# Values estimated by a neural network for possibly hypothetical materials (not calculations)

CuInSiS4 (space group #82), Pm_Cu
functional: ML-r2SCAN with HSE06 band edges
remark: further charges may be stable; 4f levels left out
transition level above valence band (0/-1): 2.51 eV